Estimates from a network trained on simulations for real and hypothetical materials

According to ML-r²SCAN+rVV10 with HSE06 band edges, single-layer MoTe2 contacted by 1T-TaSe2 (remark: this method failed a lab check) has an electron barrier of 1.08 eV.
According to ML-HSE06, B3AlO6 (space group Cmc21) has an electronic permittivity of 2.74.